ML estimates for possibly hypothetical materials (not first-principles results).

Compound & Functional & Remark & Electron barrier [eV] \\
\hline
diyttrium carbide/germanium(100) interface & ML-r2SCAN with HSE06 band edges & this method failed a lab check & 0.24 \\
scandium trialuminide/silicon(111) interface, with P segregated at the interface & ML-r2SCAN with HSE06 band edges & this method failed a lab check & 0.33 \\
Gd$_3$Si$_5$/gallium nitride (10$\bar{1}$0) interface & ML-r2SCAN with HSE06 band edges & this method failed a lab check; 4f levels left out & 0.74 \\
PtSn/zinc oxide (000$\bar{1}$) interface & ML-r2SCAN with HSE06 band edges & this method failed a lab check & 0.37 \\
Re$_2$P/β-Ga$_2$O$_3$(100) interface & ML-r2SCAN with HSE06 band edges & this method failed a lab check & 1.00 \\
TiB on Si(001), with segregated Pt & ML-r2SCAN with HSE06 band edges & this method failed a lab check & 0.51 \\
YPt$_2$/F-terminated diamond(110) interface & ML-r2SCAN with HSE06 band edges & this method failed a lab check & 0.70 \\
hafnium digermanide/α-Ga$_2$O$_3$(0001) interface & ML-r2SCAN with HSE06 band edges & this method failed a lab check & 0.26 \\
yttrium monosulfide/zinc telluride (110) interface & ML-r2SCAN with HSE06 band edges & this method failed a lab check & 1.07 \\
AuIn2 on Si(110), with segregated Li & ML-r2SCAN with HSE06 band edges & this method failed a lab check & 0.61 \\
MgIn/zinc oxide (0001) interface & ML-r2SCAN with HSE06 band edges & this method failed a lab check & -0.26 \\
TaPd$_2$/gallium antimonide (100) interface & ML-r2SCAN with HSE06 band edges & this method failed a lab check & 0.41 \\
LaOs$_2$/β-Ga$_2$O$_3$(100) interface & ML-r2SCAN with HSE06 band edges & this method failed a lab check & 0.10 \\
PdPb2 on diamond(110) & ML-r2SCAN with HSE06 band edges & this method failed a lab check & 3.97 \\
Ni$_2$Ga$_3$/boron arsenide (110) interface & ML-r2SCAN with HSE06 band edges & this method failed a lab check & 1.52 \\
Nb3Pb on SiGe(001) & ML-r2SCAN with HSE06 band edges & this method failed a lab check & 0.57 \\
scandium monoselenide/InAlP$_2$(001) interface & ML-r2SCAN with HSE06 band edges & this method failed a lab check & 1.12 \\
ScCu2Ga on diamond(111) & ML-r2SCAN with HSE06 band edges & this method failed a lab check & 4.09 \\
RhPb/4H-SiC(0001) interface & ML-r2SCAN with HSE06 band edges & this method failed a lab check & 1.31 \\
ytterbium/zinc oxide (0001) interface & ML-r2SCAN with HSE06 band edges & this method failed a lab check & -0.05 \\
Au$_2$Ga/Cd$_2$SeTe(001) interface & ML-r2SCAN with HSE06 band edges & this method failed a lab check & 0.09 \\
LaCu2 on 4H-SiC(000-1) & ML-r2SCAN with HSE06 band edges & this method failed a lab check & 2.21 \\
niobium monosulfide/AlGaAs$_2$(110) interface & ML-r2SCAN with HSE06 band edges & this method failed a lab check & 1.02 \\
PtCoO$_2$/β-Ga$_2$O$_3$($\bar{2}$01) interface & ML-r2SCAN with HSE06 band edges & this method failed a lab check & 2.00 \\